ML-r²SCAN+D3 predicts that melt-quenched amorphous As0.51Se0.39S0.1 (remark: a learned potential made the glass) has a formation energy E_f of 0.00 eV atom⁻¹.
ML-r2SCAN meta-GGA predicts that amorphous As65Sc24Ta11 oxynitride with 24% N (remark: a learned potential made the glass) has a formation energy E_f of -2.01 eV atom⁻¹.
ML-r²SCAN+D3 gives melt-quenched amorphous Se0.42Ge0.32Sb0.26 (remark: a learned potential made the glass) a formation energy E_f of -0.07 eV atom⁻¹.
ML-r²SCAN+D3 predicts that amorphous As13Tb31Si12S38Te6 (remark: a learned potential made the glass) has a formation energy E_f of -1.33 eV atom⁻¹.
ML-r²SCAN+D3 gives a-Ga0.81As0.07Ge0.06Si0.06 (remark: a learned potential made the glass) a formation energy E_f of -0.49 eV atom⁻¹.
ML-r2SCAN meta-GGA predicts that amorphous Si72Ti14Al14 oxynitride with 37% N (remark: a learned potential made the glass) has a formation energy E_f of -2.19 eV atom⁻¹.
ML-r²SCAN+D3 gives melt-quenched amorphous S0.38Sn0.34Ga0.15As0.13 (remark: a learned potential made the glass) a formation energy E_f of -0.28 eV atom⁻¹.
ML-r²SCAN+D3 predicts that melt-quenched amorphous Te0.6Sb0.21As0.19 (remark: a learned potential made the glass) has a formation energy E_f of 0.06 eV atom⁻¹.
ML-r2SCAN meta-GGA gives melt-quenched amorphous Al0.57Si0.38Ta0.05O1.74 (remark: a learned potential made the glass) a formation energy E_f of -3.02 eV atom⁻¹.
ML-r2SCAN meta-GGA predicts that melt-quenched amorphous gallium magnesium oxynitride (Ga0.54Mg0.46O0.73N0.36) (remark: a learned potential made the glass) has a formation energy E_f of -1.87 eV atom⁻¹.
ML-r2SCAN meta-GGA predicts that melt-quenched amorphous La0.54Si0.24Al0.22O1.62 (remark: a learned potential made the glass) has a formation energy E_f of -3.44 eV atom⁻¹.
ML-r2SCAN meta-GGA gives melt-quenched amorphous Al0.43Mg0.36Ti0.21O1.43 (remark: a learned potential made the glass) a formation energy E_f of -3.04 eV atom⁻¹.
ML-r2SCAN meta-GGA gives melt-quenched amorphous germanium magnesium oxynitride (Ge0.75Mg0.25O1.295N0.304) (remark: a learned potential made the glass) a formation energy E_f of -1.95 eV atom⁻¹.
ML-r2SCAN meta-GGA predicts that melt-quenched amorphous Si0.47Al0.43La0.1O1.73 (remark: a learned potential made the glass) has a formation energy E_f of -3.08 eV atom⁻¹.
ML-r2SCAN meta-GGA gives melt-quenched amorphous germanium tantalum oxynitride (Ge0.78Ta0.22O1.144N0.644) (remark: a learned potential made the glass) a formation energy E_f of -1.66 eV atom⁻¹.
ML-r2SCAN meta-GGA gives melt-quenched amorphous silicon scandium oxynitride (Si0.63Sc0.37O1.125N0.46) (remark: a learned potential made the glass) a formation energy E_f of -2.59 eV atom⁻¹.
ML-r2SCAN meta-GGA predicts that amorphous Ga78Al22 oxynitride with 20% N (remark: a learned potential made the glass) has a formation energy E_f of -2.09 eV atom⁻¹.
ML-r²SCAN+D3 gives amorphous As46Sb10Ge4Se29Te11 (remark: a learned potential made the glass) a formation energy E_f of 0.02 eV atom⁻¹.
ML-r2SCAN meta-GGA predicts that melt-quenched amorphous silicon aluminum oxynitride (Si0.57Al0.43O1.298N0.325) (remark: a learned potential made the glass) has a formation energy E_f of -2.56 eV atom⁻¹.
ML-r2SCAN meta-GGA predicts that amorphous Al50S28Y22 oxynitride with 40% N (remark: a learned potential made the glass) has a formation energy E_f of -2.35 eV atom⁻¹.
ML-r2SCAN meta-GGA gives melt-quenched amorphous strontium germanium oxynitride (Sr0.56Ge0.44O0.96N0.32) (remark: a learned potential made the glass) a formation energy E_f of -2.25 eV atom⁻¹.
ML-r2SCAN meta-GGA gives melt-quenched amorphous silicon aluminum lanthanum oxynitride (Si0.64Al0.3La0.06O1.324N0.331) (remark: a learned potential made the glass) a formation energy E_f of -2.59 eV atom⁻¹.
ML-r2SCAN meta-GGA predicts that melt-quenched amorphous silicon magnesium yttrium titanium oxynitride (Si0.45Mg0.25Y0.25Ti0.05O0.971N0.436) (remark: a learned potential made the glass) has a formation energy E_f of -2.56 eV atom⁻¹.
ML-r2SCAN meta-GGA gives melt-quenched amorphous aluminum silicon oxynitride (Al0.77Si0.23O1.039N0.384) (remark: a learned potential made the glass) a formation energy E_f of -2.51 eV atom⁻¹.